Estimated by a model fitted to DFT

hexagonal Hf(10-11)/cubic HoHg(100) junction by ML-r2SCAN+rVV10 → work of separation 2.93 J/m²
orthorhombic InOF(011)/cubic CaO(100) junction by ML-r2SCAN+rVV10 → work of separation 0.98 J/m²
orthorhombic BiNbO4(010)/rhombohedral RbNdS2(10-14) junction by ML-r2SCAN+rVV10 → work of separation 0.51 J/m²
hexagonal Re(0001)/cubic Ge(100) junction by ML-r2SCAN+rVV10 (remark: this method failed a lab check: work of separation) → work of separation 2.86 J/m²
I4/mmm WSi2(001) on I4/mmm Pa(110) by ML-r2SCAN+rVV10 → work of separation 3.69 J/m²
Pm-3m ZrRu(110) on I-42d CuInSe2(110) by ML-r2SCAN+rVV10 (remark: this method failed a lab check: work of separation) → work of separation 2.35 J/m²
cubic AgCl(100)/tetragonal PbF4(001) junction by ML-r2SCAN+rVV10 → work of separation 0.59 J/m²
monoclinic NbAs2(001)/tetragonal In(001) junction by ML-r2SCAN+rVV10 → work of separation 1.85 J/m²
Fm-3m LiI(111) on P-3m1 SrMg2Sb2(10-11) by ML-r2SCAN+rVV10 → work of separation 0.42 J/m²
Pm-3m ZrIr3(100) on P63/mmc Os(10-11) by ML-r2SCAN+rVV10 → work of separation 6.03 J/m²
hexagonal Pt2Si3(0001)/hexagonal PtSn(10-10) junction by ML-r2SCAN+rVV10 → work of separation 1.92 J/m²
orthorhombic SrNbO3(010)/orthorhombic MgB4(001) junction by ML-r2SCAN+rVV10 (remark: this method failed a lab check: work of separation) → work of separation 2.25 J/m²
tetragonal Mn3Ga(001)/orthorhombic Zn2SnO4(001) [spinel (100)] junction by ML-r2SCAN+rVV10 (remark: this method failed a lab check: work of separation) → work of separation 2.23 J/m²
orthorhombic HfGe2(010)/orthorhombic Ag2SO4(011) junction by ML-r2SCAN+rVV10 (remark: this method failed a lab check: work of separation) → work of separation 1.72 J/m²
P-31m Ta2N(0001) on Im-3m Cs(110) by ML-r2SCAN+rVV10 → work of separation 1.54 J/m²
orthorhombic Nb2C(100)/tetragonal Pd4Se(100) junction by ML-r2SCAN+rVV10 → work of separation 4.29 J/m²
cubic RbMnF3(100)/cubic AgBr(110) junction by ML-r2SCAN+rVV10 → work of separation 0.46 J/m²
cubic CuCl(110)/tetragonal BaMoO4(101) junction by ML-r2SCAN+rVV10 → work of separation 0.27 J/m²
monoclinic SrBi2O4(100)/cubic CsPbBr3(110) junction by ML-r2SCAN+rVV10 → work of separation 0.22 J/m²
P4/mbm V3B2(100) on I41/amd Sn(110) by ML-r2SCAN+rVV10 → work of separation 2.89 J/m²
orthorhombic FeSe2(101)/cubic NaBr(100) junction by ML-r2SCAN+rVV10 → work of separation 0.45 J/m²
R-3 CaSnO3(01-12) on Cmc21 Sr2Nb2O7(010) by ML-r2SCAN+rVV10 → work of separation 0.98 J/m²
hexagonal Sr3GaN3(0001)/rhombohedral Bi2GeTe4(0001) junction by ML-r2SCAN+rVV10 → work of separation 0.56 J/m²
P4/mmm MnIr(112) on R-3m Bi2Te3(0001) by ML-r2SCAN+rVV10 (remark: this method failed a lab check: work of separation) → work of separation 1.61 J/m²
tetragonal BiOCl(001)/tetragonal Cu2ZnSnSe4(100) junction by ML-r2SCAN+rVV10 → work of separation 0.31 J/m²
P63/m Nb3Te4(10-10) on I-4 Cu2ZnSnS4(001) by ML-r2SCAN+rVV10 (remark: this method failed a lab check: work of separation) → work of separation 1.03 J/m²
W(110) (Pm-3n)/cubic Mo3Ge(100) junction by ML-r2SCAN+rVV10 → work of separation 5.44 J/m²
monoclinic As2Se3(010)/cubic SrO(100) junction by ML-r2SCAN+rVV10 → work of separation 0.4 J/m²
cubic NbRh3(100)/monoclinic Sb2AsS2(20-1) junction by ML-r2SCAN+rVV10 (remark: this method failed a lab check: work of separation) → work of separation 2.23 J/m²
rhombohedral GeTe(11-20)/cubic ZrCoBi(110) junction by ML-r2SCAN+rVV10 → work of separation 1.84 J/m²
P63mc AlN(10-10) on I41/amd GdVO4(110) by ML-r2SCAN+rVV10 → work of separation 1.64 J/m²
cubic LaPd3(100)/tetragonal Mo3B2(201) junction by ML-r2SCAN+rVV10 → work of separation 3.72 J/m²